None of the values below was calculated or measured; each is a machine-learned estimate of what the named method would yield. Some random noise has been added.

For the segregation energy (negative when the best interface site is more stable than a site inside the semiconductor) for C occupying one Si site at the plane of contact between Lu$_5$Si$_3$ (relaxed from COD 7222809) and Si(100) (remark: an idealized interface), the surrogate r2SCAN meta-GGA value is -1.44 eV.
The surrogate r2SCAN meta-GGA number for the segregation energy (final minus initial energy as the dopant leaves the semiconductor interior for the best interface site) of the IrSn$_2$ (relaxed from COD 9009019)/Si(110) interface with one In atom in place of a host Si atom (remark: an idealized interface) is -2.16 eV.
In this work, the association energy (positive = bound) for neutral defects for a S-on-F substitution next to interstitial vanadium in cubic calcium fluoride (Fm3̄m) at the surrogate HSE06 hybrid DFT level is 6.0 eV.
We report the surrogate r2SCAN+rVV10 relaxed interfacial work of separation for a layer of TiN(001) on a substrate of caesium chloride-type RuSi(110) with N at a dose of 1.2e15 cm^-2 sandwiched between them (remark: this method has passed no lab check, and failed one on pairs that react) as about 1.5 J/m2.
With exchange and correlation described by surrogate r2SCAN+rVV10, the relaxed interfacial work of separation for NiAl(110) deposited over 0.25 ML of H on anti-rutile-type Ti$_2$N(110) (remark: this method has passed no lab check, and failed one on pairs that react) is 2.0 J/m2.
Here the complex binding energy (neutral defects, positive if bound) for an interstitial Au atom neighboring an interstitial Fe atom in rutile germanium oxide is given by surrogate HSE06 hybrid DFT as 1.5 eV.
When Ge on a host lattice site at the plane of contact between ScPt$_3$ and Si(100) (remark: an idealized interface) is treated with surrogate r2SCAN meta-GGA, the segregation energy is -0.3 eV.
The value we adopt for the surrogate HSE06 hybrid DFT binding energy (positive if they attract) (between neutral defects) of a rhenium–manganese defect pair (ReCa–MnCa) in CaF2 (Fm-3m, No. 225) is 0.81 eV.
Entry for Zr_Si–Fe_i in elemental silicon-I: surrogate HSE06 hybrid DFT complex binding energy (neutral defects, energy released on pairing) = 1.4 eV.
For the Ta interstitial added to the vacancy-centred GaV cluster in Ge (germanium) (remark: all defects neutral), we find the surrogate HSE06 hybrid DFT interstitial trapping energy to be 3.0 eV.
For reference, the surrogate r2SCAN+rVV10 work of adhesion (energy per area to part the interface into relaxed surfaces, leaving the impurity where the energy is lower) for an interface holding a sheet density of 1.0e15 Mn atoms per cm² between Ir(001) and rock salt-type TiN(001) (remark: this method has passed no lab check, and failed one on pairs that react) is 4.2 J/m2.
Surrogate r2SCAN meta-GGA | a single W interstitial at the buried interface of TaSi$_2$-covered Ge(111) (remark: an idealized interface) | interfacial segregation energy (energy at the preferred interface site, taking the semiconductor interior as zero) | about -3.7 eV
Based on surrogate r2SCAN meta-GGA, the interface segregation energy for substitutional Zn on the Ge site at the VSi$_2$/Ge(100) interface (remark: an idealized interface) is estimated at about -0.6 eV.
As for Y$_2$Zr$_2$O$_7$ on Si$_3$Ge(001) with a substitutional Te atom at the interface (remark: an idealized interface; a learned potential made the glass), the segregation energy (minimum dopant energy over interface sites minus its energy within the semiconductor) with surrogate r2SCAN meta-GGA comes out at -1.3 eV.
The entry for vanadium incorporated on the Zn sublattice neighboring a Cr interstitial defect in B4 zinc(II) oxide records the surrogate HSE06 hybrid DFT E_bind (positive means attraction) for neutral pair from neutral constituents as 1.73 eV.
For Nb on Y's site next to P on O's site in cubic Y2O3 (Ia-3), the binding energy (positive if they attract) (between neutral defects) at the surrogate HSE06 hybrid DFT level of theory is about 4.76 eV.
Next is Al on Ge's site next to Br on Si's site in zinc-blende SiGe (F-43m, an ordered alloy), where surrogate HSE06 hybrid DFT puts the binding energy (positive if they attract) (between neutral defects) at about 2.0 eV.
